However they are worded, all statements below give machine-learned estimates of the named method's results, not calculations or measurements. Some random noise has been added.

The segregation energy for an interstitial nitrogen atom in the interfacial region of VP4/SiGe(001) (remark: an idealized interface), according to ML-estimated r2SCAN, is -1.5 eV.
Estimated segregation energy (final minus initial energy as the dopant leaves the semiconductor interior for the best interface site) for magnesium occupying one Ge site at the boundary between Ge(001) and a film of a-Ho0.7Si0.3O1.41N0.16 (remark: an idealized interface; a learned potential made the glass) (ML-estimated r2SCAN): -1.6 eV.
Method: ML-estimated r2SCAN; property: segregation energy (minimum dopant energy over interface sites minus its energy within the semiconductor); structure: PtGe2 (CaCl2 type) on Si(110) with one scandium atom in an interstitial position at the interface (remark: an idealized interface); value: -3.4 eV.
For the bulk-to-interface transfer energy (dopant energy at the best interface site minus that in the semiconductor) of the hafnium interstitial at the interface of Zr5Ge3 on Ge(110) (remark: an idealized interface), ML-estimated r2SCAN yields about -3.7 eV.
If you need the interface segregation energy for the ZrMo2/SiGe(001) heterointerface hosting one nitrogen atom in an interstitial position (remark: an idealized interface), ML-estimated r2SCAN gives -2.9 eV.
For an interface between Yb and Si(110) containing the Pt_i defect (remark: an idealized interface), we find the ML-estimated r2SCAN interface segregation energy (referenced to the dopant inside the semiconductor, negative if the best interface site attracts it) to be about -3.3 eV.
When one chlorine atom in an interstitial position at the plane of contact between C49-TiSi2 and SiGe(110) (remark: an idealized interface) is treated with ML-estimated r2SCAN, the segregation energy is about -2.9 eV.
For an interstitial hydrogen atom located at the SiGe(001)/a-Dy0.9Si0.1O1.55 boundary (remark: an idealized interface; a learned potential made the glass), ML-estimated r2SCAN gives the minimum segregation energy (interface minus semiconductor interior, at the most favourable site) as about -2.73 eV.
Turning to the gallium-on-Si substitution sitting between the Mo film and the Si(111) surface (remark: an idealized interface), the ML-estimated r2SCAN segregation energy (best interface site versus semiconductor bulk, negative values favour pile-up) amounts to -0.9 eV.
